{"compound": "Bi2NiO4", "space_group": "I4/mmm", "system": "(301) surface, from the bulk band edges", "method": "ML-HSE06", "ionization energy [eV]": 5.44}
{"compound": "LaPu₂Cu₂SnF₁₉", "space_group": "P4/mmm", "system": "(101) facet, from the bulk band edges", "method": "ML-r2SCAN", "ionization energy [eV]": 7.72}
{"compound": "Sc₄FeSn₂SeS₁₁", "space_group": "P-1", "system": "(001) facet, from the bulk band edges", "method": "ML-HSE06", "ionization energy [eV]": 6.63}
{"compound": "ScNaO₂", "space_group": "R-3m", "system": "(0001) facet, from the bulk band edges", "method": "ML-r2SCAN", "ionization energy [eV]": 2.36}
{"compound": "CrV₂O₄", "space_group": "I4₁/a", "system": "(110) facet, from the bulk band edges", "method": "ML-r2SCAN+U", "ionization energy [eV]": 4.01}
{"compound": "Sc₄TeS₅", "space_group": "C2/m", "system": "(001) facet, from the bulk band edges", "method": "ML-r2SCAN", "ionization energy [eV]": 5.96}
{"compound": "KSnF₅", "space_group": "Immm", "system": "(101) facet, from the bulk band edges", "method": "ML-HSE06", "ionization energy [eV]": 10.32}
{"compound": "NiZrWN₄", "space_group": "Imma", "system": "(103) facet, from the bulk band edges", "method": "ML-HSE06", "ionization energy [eV]": 5.62}
{"compound": "CuGaTi₂O₆", "space_group": "C2/m", "system": "(011) facet, from the bulk band edges", "method": "ML-HSE06", "ionization energy [eV]": 6.55}
{"compound": "iron(II) sulfide (FeS)", "space_group": "P4/nmm", "system": "(001) facet, from the bulk band edges", "method": "ML-r2SCAN+rVV10", "ionization energy [eV]": 5.17}
{"compound": "molybdenum trioxide (MoO₃)", "space_group": "P-42₁m", "system": "(100) facet, from the bulk band edges", "method": "ML-r2SCAN", "ionization energy [eV]": 8.12}
{"compound": "LiNpO₂(CO₃)", "space_group": "Pmn2₁", "system": "(010) facet, from the bulk band edges", "method": "ML-r2SCAN", "ionization energy [eV]": 5.59}
{"compound": "K₂AuNbS₄", "space_group": "Fddd", "system": "(010) facet, from the bulk band edges", "method": "ML-r2SCAN+rVV10", "ionization energy [eV]": 5.48}
{"compound": "tin telluride (SnTe)", "space_group": "Pnma", "system": "(100) facet, from the bulk band edges", "method": "ML-HSE06", "ionization energy [eV]": 4.37}
{"compound": "gadolinium aluminate (GdAlO₃)", "space_group": "Pnma", "system": "(210) facet, from the bulk band edges", "method": "ML-HSE06", "ionization energy [eV]": 7.91}
{"compound": "Ba5Al2Te10", "space_group": "C2221", "system": "(110) surface, from the bulk band edges", "method": "ML-r2SCAN", "ionization energy [eV]": 4.54}
{"compound": "Sr₂GdBiO₆", "space_group": "P2₁/c", "system": "(010) facet, from the bulk band edges", "method": "ML-r2SCAN", "ionization energy [eV]": 6.31}
{"compound": "Tl₂InTaS₅", "space_group": "C2/m", "system": "(20-1) facet, from the bulk band edges", "method": "ML-HSE06", "ionization energy [eV]": 5.53}
{"compound": "TlSe", "space_group": "I4/mcm", "system": "(100) surface, from the bulk band edges", "method": "ML-r2SCAN+rVV10", "ionization energy [eV]": 5.38}
{"compound": "Ba₃InP₃", "space_group": "Pnma", "system": "(100) facet, from the bulk band edges", "method": "ML-r2SCAN+rVV10", "ionization energy [eV]": 2.86}
{"compound": "CrP2", "space_group": "Pnnm", "system": "(100) surface, from the bulk band edges", "method": "ML-HSE06", "ionization energy [eV]": 5.55}
{"compound": "Ca₂La₂Ru₄S₁₂O₃", "space_group": "C2/m", "system": "(11-1) facet, from the bulk band edges", "method": "ML-r2SCAN", "ionization energy [eV]": 5.18}
{"compound": "C₁₄H₂₀Cl₄N₂O₄U", "space_group": "P-1", "system": "(100) facet, from the bulk band edges", "method": "ML-HSE06", "ionization energy [eV]": 7.49}
{"compound": "CsPbBSe₃", "space_group": "P6₃/mmc", "system": "(10-10) facet, from the bulk band edges", "method": "ML-r2SCAN+rVV10", "ionization energy [eV]": 4.44}